Surrogate-model predictions

ferroelectric orthorhombic HfO2, (As_O + Ti_Hf) complex by ML-predicted HSE06 hybrid DFT → association energy (positive means attraction) for As_O^{1-} + Ti_Hf^{0} → (As_O-Ti_Hf)^{1-} 0.79 eV
C-type Y2O3, (C_O + Cl_i) complex by ML-estimated HSE06 hybrid DFT → association energy (positive means attraction) for C_O^{1+} + Cl_i^{1-} → (C_O-Cl_i)^{0} 1.86 eV
4H-SiC, (Cl_i + Fe_i) complex by ML-estimated HSE06 hybrid DFT → association energy (positive means attraction) for Cl_i^{1-} + Fe_i^{0} → (Cl_i-Fe_i)^{1-} 0.65 eV
tetragonal GeO2, (In_Ge + S_O) complex by ML-predicted HSE06 hybrid DFT → association energy (positive means attraction) for E_F at the CBM 0.04 eV
HfSiO4 (I41/amd), W on Si's site next to a vacancy of Si by ML-predicted HSE06 hybrid DFT → association energy (positive means attraction) for E_F at the VBM -0.42 eV
InGaZnO4 (P2/m), Sr on Zn's site next to a vacancy of In, an ordered alloy by surrogate HSE06 hybrid DFT → association energy (positive means attraction) for neutral pair from neutral constituents 0.79 eV
cubic BN, (Be_B + Li_B) complex by ML-predicted HSE06 hybrid DFT → association energy (positive means attraction) for Be_B^{1-} + Li_B^{1+} + h⁺ → (Be_B-Li_B)^{1+} 1.07 eV
wurtzite ZnO (P63mc), Mg on Zn's site next to interstitial Fe by ML-HSE06 hybrid DFT → association energy (positive means attraction) for Mg_Zn^{0} + Fe_i^{2+} → (Mg_Zn-Fe_i)^{2+} 0.06 eV
alpha-quartz SiO2 (P3221), As on O's site next to interstitial Cr by ML-HSE06 hybrid DFT → association energy (positive means attraction) for As_O^{2+} + Cr_i^{2+} → (As_O-Cr_i)^{4+} -1.13 eV
GaN, (B_Ga + Cl_i) complex by ML-HSE06 hybrid DFT → association energy (positive means attraction) for neutral pair from neutral constituents 1.31 eV
Si2N2O (Cmc2_1), (As_O + Se_O) complex by ML-predicted HSE06 hybrid DFT → association energy (positive means attraction) for As_O^{1+} + Se_O^{0} → (As_O-Se_O)^{1+} 0.78 eV
Ge, (In_Ge + O_Ge) complex by ML-HSE06 hybrid DFT → association energy (positive means attraction) for E_F at the VBM 1.64 eV
β-Si3N4 (P6_3/m), (P_N + Zr_Si) complex by ML-predicted HSE06 hybrid DFT → association energy (positive means attraction) for E_F at the CBM -0.24 eV
monoclinic ZrO2, (Cd_Zr + V_Zr) complex by ML-predicted HSE06 hybrid DFT → association energy (positive means attraction) for Cd_Zr^{0} + V_Zr^{0} → (Cd_Zr-V_Zr)^{0} 1.08 eV
bixbyite In2O3, (Si_In + Ni_i) complex by ML-predicted HSE06 hybrid DFT → association energy (positive means attraction) for Si_In^{1+} + Ni_i^{0} → (Si_In-Ni_i)^{1+} 0.65 eV
β-Ga2O3, (As_Ga + V_Ga) complex by estimated HSE06 hybrid DFT → association energy (positive means attraction) for E_F at the CBM 0.43 eV
2H-WS2, (Na_W + Se_S) complex by ML-estimated HSE06 hybrid DFT → association energy (positive means attraction) for Na_W^{1-} + Se_S^{0} → (Na_W-Se_S)^{1-} 0.27 eV
antiferrodistortive SrTiO3, (P_Ti + V_Sr) complex by ML-predicted HSE06 hybrid DFT → association energy (positive means attraction) for neutral pair from neutral constituents 2.64 eV
2H-MoS2 (P63/mmc), Re on Mo's site next to Sc on Mo's site by ML-HSE06 hybrid DFT → association energy (positive means attraction) for E_F at the VBM 0.48 eV
α-Al2O3 (R-3c), (Cl_O + Cu_i) complex by ML-estimated HSE06 hybrid DFT → association energy (positive means attraction) for neutral pair from neutral constituents 2.62 eV
InP, (As_In + Cr_i) complex by ML-estimated HSE06 hybrid DFT → association energy (positive means attraction) for E_F at the CBM 0.8 eV
ZnTe, (N_Te + P_Te) complex by ML-predicted HSE06 hybrid DFT → association energy (positive means attraction) for E_F at the VBM -0.23 eV
A-type La2O3, (Sc_La + Mn_i) complex by ML-predicted HSE06 hybrid DFT → association energy (positive means attraction) for Sc_La^{0} + Mn_i^{4+} → (Sc_La-Mn_i)^{4+} 0.83 eV
diamond cubic Si (Fd-3m), interstitial Co next to interstitial Si by estimated HSE06 hybrid DFT → association energy (positive means attraction) for Co_i^{0} + Si_i^{0} → (Co_i-Si_i)^{0} 1.56 eV
rhombohedral perovskite LaAlO3, La vacancy next to interstitial vanadium by ML-HSE06 hybrid DFT → association energy (positive means attraction) for neutral pair from neutral constituents 11.72 eV
cubic diamond (C), (As_C + Y_C) complex by estimated HSE06 hybrid DFT → association energy (positive means attraction) for neutral pair from neutral constituents 3.44 eV
AlAs, (As_Al + Mn_i) complex by ML-predicted HSE06 hybrid DFT → association energy (positive means attraction) for As_Al^{0} + Mn_i^{0} + e⁻ → (As_Al-Mn_i)^{1-} 0.79 eV
zinc-blende ZnS, (Al_Zn + P_Zn) complex by ML-HSE06 hybrid DFT → association energy (positive means attraction) for Al_Zn^{1+} + P_Zn^{1+} → (Al_Zn-P_Zn)^{2+} -0.24 eV
ordered Hf0.5Zr0.5O2 (Pc), (La_Hf + O_Zr) complex, an ordered alloy by ML-predicted HSE06 hybrid DFT → association energy (positive means attraction) for Fermi level at the host's own trapped hole's level 0.8 eV
2H-WSe2 (P6_3/mmc), (Ag_W + P_Se) complex by ML-HSE06 hybrid DFT → association energy (positive means attraction) for Ag_W^{1-} + P_Se^{1-} → (Ag_W-P_Se)^{2-} -0.02 eV